# Machine-learning estimates for materials that may not exist

* Ba6Bi2SbP (space group #14): ML-HSE06 hybrid DFT estimated bandgap 1.12 eV
* Pd (space group P63/mmc), dilute Al solute: ML-r2SCAN meta-GGA solution energy referenced to the solute's elemental chemical potential -2.67 eV
* SrLaON (space group #57): ML-r2SCAN meta-GGA G-modulus 33.8 GPa
* Gd3Si5 on α-Ga2O3(0001): ML-r2SCAN meta-GGA γ_int -3.65 J/m^2
* MoHfN2(10-14) surface (space group #166): ML-r2SCAN meta-GGA work function 2.74 eV
* Ac2CuMnO6 (space group C2/m): ML-HSE06 hybrid DFT estimated bandgap 2.14 eV
* In(101) deposited on LiGaO2(100): ML-r2SCAN+rVV10 (remark: this method failed a lab check) separation work 1.34 J/m^2
* BeSiSb2 (space group #122), vacancy on the antimony sublattice: ML-HSE06 hybrid DFT (remark: further charges may be stable) transition level ε(0/-1) measured from the VBM 0.54 eV
* Ta2Tl6Co6Sb4Te11 (space group #2): ML-r2SCAN+rVV10 directionally averaged lattice thermal conductivity κl at 300 K for a monoisotopic composition (Peierls–Boltzmann equation, r2SCAN) 0.52 W m-1 K-1
* Rb2SmGdGa2H14 (space group #13): ML-r2SCAN meta-GGA CBM effective mass 2.05 m0
* SnV4O12(11-1) surface (space group #5): ML-r2SCAN meta-GGA γ_surf 0.57 J/m^2
* Ca2Ru3Si(10-11) surface (space group #166): ML-RPBE ΔE_OH* (RPBE) -1.16 eV
* CuZn(110) deposited on LaGaO3(120): ML-r2SCAN+rVV10 (remark: this method failed a lab check) separation work 1.01 J/m^2
* Ba3Cd2Sc2P2O5 (space group #139): ML-HSE06 hybrid DFT estimated bandgap 1.91 eV
* amorphous N66Zr20Co14: ML-r2SCAN meta-GGA (remark: a learned potential made the glass) energy of formation from the elements -0.71 eV atom⁻¹
* amorphous Si0.73Al0.21Ta0.06O1.65N0.183: ML-HSE06 hybrid DFT (remark: a learned potential made the glass) estimated Eg including tail states 4.62 eV
* largely disordered AlCa/a-ZrO2 interface, interfacial oxygen 7 nm⁻²: ML-r2SCAN meta-GGA (remark: a learned potential made the glass; this method failed a lab check) effective work function (EWF) 3.48 eV
* ScGeSi (space group #62): ML-r2SCAN meta-GGA electron-phonon resistivity at 300 K 24.1 micro-ohm cm
* Y(0001)/single-layer WSSe (S side down) junction: ML-r2SCAN+rVV10 with HSE06 band edges (remark: this method failed a lab check) Schottky barrier height for electrons 0.61 eV
* Ca4IrO6(01-12) surface (space group #167): ML-DFT-LDA work function 2.91 eV
* ZnSnAs2(100) grown on cubic ZnS(110): ML-r2SCAN+rVV10 with HSE06 band edges valence band offset Ev(ZnSnAs2) − Ev(ZnS) 1.61 eV
* Y2Zn6Ge2O6S7 (space group #115), neutral vacancy on the oxygen sublattice, in the oxygen-rich limit: ML-r2SCAN meta-GGA E_f 4.34 eV
* monolayer PtS2 on CoSi2(110): ML-r2SCAN+rVV10 with HSE06 band edges (remark: this method failed a lab check) Schottky barrier height for electrons 1.10 eV
* Cs2MgSn(100) surface (space group #63), from the bulk band edges: ML-r2SCAN meta-GGA valence band maximum below the vacuum level 1.72 eV
* ScSn2 (space group #71): ML-r2SCAN meta-GGA electron-phonon resistivity at 300 K 22.0 micro-ohm cm
* Ba7ZnNb16O48 (space group Pm): ML-r2SCAN meta-GGA estimated bandgap 2.81 eV
* InxGa1−xP (x = 0.1875)/InxAl1−xAs (x = 0.1875) heterojunction, coherently strained to (001)-oriented In0.125Al0.875As: ML-HSE06 + SOC (remark: this method failed a lab check) valence band offset Ev(In0.1875Ga0.8125P) − Ev(In0.1875Al0.8125As) 0.14 eV
* Ag(110) on top of BeAl2O4(100): ML-r2SCAN+rVV10 with HSE06 band edges (remark: this method failed a lab check) Schottky barrier height for electrons 5.14 eV
* BaBeTi2O6(100) surface (space group #107): an ML model of the study of adsorption in HSE06+D4 (starting from r2SCAN's structures) adsorption energy E_ads of OH calculated using HSE06 with the D4 dispersion correction 0.98 eV
* CaRh2O4 (space group #182): ML-r2SCAN meta-GGA CBM effective mass 2.16 m0
* amorphous (SiO2)0.492(ZrO2)0.415(Al2O3)0.093: ML-r2SCAN+rVV10 (remark: a learned potential made the glass) modulus of elasticity in tension 92 GPa
* Mg3Cd4S7 (space group P63): ML-r2SCAN meta-GGA CBM effective mass 0.243 m0